formula & method & remark & result \\
\hline
junction between Zn0.75Cd0.25S0.625Te0.375 and Zn0.9375Mg0.0625Se0.25Te0.75, (001) orientation, at the in-plane lattice constant of Cd0.5625Mg0.4375S & ML-HSE06 with spin–orbit coupling & this method failed a lab check & CBO (Zn0.9375Mg0.0625Se0.25Te0.75 − Zn0.75Cd0.25S0.625Te0.375) 0.57 eV \\
amorphous La49Hf29Ta22 oxide & ML-r2SCAN+rVV10 & a learned potential made the glass & formation energy E_f -3.63 eV/atom \\